| Formula | Space group | System | Method | Remark | Result |
|---|---|---|---|---|---|
| 1L TiS$_3$ in contact with VN(100) | - | - | ML-r2SCAN+rVV10 | - | work of adhesion W$_{adh}$ for rigid separation 0.8 J m⁻² |
| orthorhombic Ag$_3$VS$_4$ | Pmn2$_1$ | - | ML-r2SCAN+rVV10 | - | ΔE$_f$ -0.4 eV/atom |
| ZrOS(100) (P2$_1$3)/CoSn(10$\bar{1}$0) (P6/mmm) | - | - | ML-r2SCAN+rVV10 | this method failed a lab check | W$_{sep}$ 2.0 J m⁻² |
| orthorhombic Rb$_2$TeSeF$_{10}$ | Pbcm | - | ML-HSE06 | - | predicted band gap 6.0 eV |
| trigonal GaPt$_5$(0001) slab | P$\bar{3}$m1 | - | ML-r2SCAN | - | surface energy per unit area 1.3 J m⁻² |
| largely disordered BaRe/a-HfO$_2$ interface, interfacial oxygen 4.5 nm⁻² | - | - | ML-r2SCAN | a learned potential made the glass; this method failed a lab check | effective work function 3.2 eV |
| tetragonal Cu$_2$GaAlSe$_4$ | I$\bar{4}$2m | V$_{Cu}$ | ML-HSE06 | further charges may be stable | E(0/1-) - E$_{VBM}$ 0.1 eV |
| NiSeS | P213 | Se migration by the vacancy mechanism, charge: 2, path: the easiest | ML-HSE06 on a learned potential's paths | - | diffusion energy barrier 1.8 eV |
| amorphous (SiO$_2$)$_{0.698}$(Al$_2$O$_3$)$_{0.183}$(TiO$_2$)$_{0.118}$ | - | - | ML-r2SCAN | a learned potential made the glass | DC dielectric constant 5.5 |
| PdTe$_2$(0001) (P$\bar{3}$m1) contact on MgSe(100) (Fm$\bar{3}$m) | - | - | ML-r2SCAN+rVV10 with HSE06 band edges | this method failed a lab check | Schottky barrier to the conduction band 1.7 eV |
| Cmcm NbB(001) on R-3m CuInO2(01-12) | - | - | ML-r2SCAN+rVV10 | this method failed a lab check | W$_{sep}$ 2.4 J m⁻² |
| monoclinic Al$_5$As$_3$S$_3$ | P2$_1$ | O$_{As}$ | an ML model of the study of a defect (r2SCAN+rVV10, against HSE06's band edges, with one trapped carrier's self-interaction removed) | further charges may be stable | E$_{form}$ (mid-gap Fermi level, growth conditions favoring the defect) 2.1 eV |